Estimates, from a fitted model

Columns: ML-estimated coefficient of thermal conductivity [W/(m K)]; ML-estimated bulk modulus B [gigapascals]; ML-estimated formation energy [eV/atom]; ML-estimated volume per atom [Å³/atom]; ML-estimated Debye characteristic temperature [K]
Zr₂Hf₁₂P₇ = 11, 148, -1.14, 18.17, 310
BeAl1.93Cr0.07O4 = 21, 235, -3.38, 8.30, 1015
Ni2Ag12GeO10 = 1.0, 103, -0.55, 13.94, 211
CuBiSeCl₂ = 0.8, 41.2, -0.69, 23.1, 192
Rb4TeSO4 = 0.76, 22.7, -1.71, 24.5, 194
Cr₃Pt₃Sb₄ = 5.1, 122, -0.39, 19.78, 236
Ca₁.₀₀₄Mg₀.₉₈₂Co₀.₀₀₁₆Fe₀.₀₀₉₃Mn₀.₀₀₃C₂O₆ = 5.6, 98, -2.38, 10.60, 580
SrEr₆Al₂GeS₁₅ = 1.1, 73, -1.91, 21.0, 302
Ba3Be12Sb4As6 = 4.6, 63, -0.45, 19.15, 353
InN₀.₅P₀.₅ = 26, 91, -0.16, 20.0, 324
HgSe0.23S0.77 [F-43m] = 0.9, 59, -0.22, 25.8, 157
LiZn₀.₀₅Mg₀.₉₅As = 5.5, 46.9, -0.84, 19.82, 423
OTbSb₂ = 11, 63, -1.69, 22.8, 218
MgSiF₀.₁N₁.₉Yb₀.₀₂O₀.₀₃ = 13, 167, -1.51, 10.97, 829
KGa₅O₈ = 5.4, 106, -2.26, 12.71, 437
Al0.8In0.2As = 12, 71, -0.53, 23.6, 348
Ga₂Te₂As₃ = 2.2, 41.8, -0.36, 26.3, 239
NaNdTi₂O₆ = 2.0, 158, -3.30, 11.69, 560
Cd₀.₄Zn₀.₆Se = 3.1, 59, -0.80, 24.8, 227
Cd₃Ga₆Ag₂SnS₁₅ = 1.4, 44.9, -0.75, 22.7, 253
RbLaTi₂S₆ = 0.63, 37.2, -1.75, 23.7, 261
Pr₂V₂AuO = 2.1, 100, -1.14, 18.93, 233
ZrMn₂Se₆ = 3.3, 39.4, -0.89, 22.8, 222
Rb₄Re₆S₁₃ = 2.3, 36.6, -0.80, 23.3, 197
Ge₁₆O₇ = 6.2, 45.3, -0.73, 18.57, 287
LiSr₂P₂ = 2.5, 47.6, -1.14, 24.4, 328
Sr2Mg2SiN4 = 2.6, 106, -1.16, 14.01, 490
ClGe₂ = 3.1, 25.0, -0.44, 24.7, 224
Sc0.74Yb1.26Si2O7 = 4.2, 157, -3.51, 12.17, 539
La₂Zr₂Sc₄Se₁₃ = 1.0, 67, -1.87, 23.8, 266
Cd0.41Mn0.59Te = 1.7, 36.8, -0.48, 31.0, 165
HgGeSb₂ = 2.4, 57, 0.02, 30.1, 189